# Predictions of a model fitted to DFT for known or invented materials

Within ML-DFT-r2SCAN, SrSnAs₂O₈ (C2/c, No. 15) (at 300 K) is found to have a heat-capacity-weighted anharmonic phonon linewidth as a percentage of frequency of 2.50.
Within ML-r2SCAN+rVV10, ZrSnO₃ (R3̄, No. 148) (at 300 K) is found to have a heat-capacity-weighted anharmonic phonon linewidth as a percentage of frequency of 2.31.
Within ML-DFT-r2SCAN, Au₂OS₂ (P2₁/c, No. 14) (at 300 K) is found to have a heat-capacity-weighted anharmonic phonon linewidth as a percentage of frequency of 0.97.
Within ML-r2SCAN+U, Ag₂CuMnO₄ (P2/m, No. 10) (at 300 K) is found to have a heat-capacity-weighted anharmonic phonon linewidth as a percentage of frequency of 1.70.
Within ML-DFT-r2SCAN, Cs₂AuH₅ (I4mm, No. 107) (at 300 K) is found to have a heat-capacity-weighted anharmonic phonon linewidth as a percentage of frequency of 6.67.
ordered In₀.₅Ga₁.₅O₃ (P1̄, No. 2) (at 300 K) was studied in ML-DFT-r2SCAN, where its heat-capacity-weighted anharmonic phonon linewidth as a percentage of frequency equals 1.50.
Within ML-r2SCAN+U, HfSr₂O₆ (C2/m, No. 12) (at 300 K) is found to have a heat-capacity-weighted anharmonic phonon linewidth as a percentage of frequency of 3.58.
Within ML-r2SCAN+U, MnBe6CuO16 (R3) (at 300 K) is found to have a heat-capacity-weighted anharmonic phonon linewidth as a percentage of frequency of 2.20.
Within ML-DFT-r2SCAN, Ag₂BiInS₄ (Pmn2₁, No. 31) (at 300 K) is found to have a heat-capacity-weighted anharmonic phonon linewidth as a percentage of frequency of 6.82.
Within ML-DFT-r2SCAN, Ca₂InSbN₄ (Pmn2₁, No. 31) (at 300 K) is found to have a heat-capacity-weighted anharmonic phonon linewidth as a percentage of frequency of 0.88.
In₂SiS₃ (P6₄22, No. 181) (at 300 K) was studied in ML-DFT-r2SCAN, where its heat-capacity-weighted anharmonic phonon linewidth as a percentage of frequency equals 6.47.
LaCO₃ (Pnma, No. 62) (at 300 K) was studied in ML-DFT-r2SCAN, where its heat-capacity-weighted anharmonic phonon linewidth as a percentage of frequency equals 2.66.
Na₂Mn₃C₂Se₄O₆ (Pbcm, No. 57) (at 300 K) was studied in ML-r2SCAN+U, where its heat-capacity-weighted anharmonic phonon linewidth as a percentage of frequency equals 6.01.
Within ML-r2SCAN+rVV10, Ba₃ScInSe₆ (R3̄c, No. 167) (at 300 K) is found to have a heat-capacity-weighted anharmonic phonon linewidth as a percentage of frequency of 2.29.
Within ML-r2SCAN+U, Mn₂Al₂CdPtF₁₈ (C2/c, No. 15) (at 300 K) is found to have a heat-capacity-weighted anharmonic phonon linewidth as a percentage of frequency of 3.97.
Within ML-r2SCAN+U, AgBeGeO₄ (P2₁, No. 4) (at 300 K) is found to have a heat-capacity-weighted anharmonic phonon linewidth as a percentage of frequency of 1.71.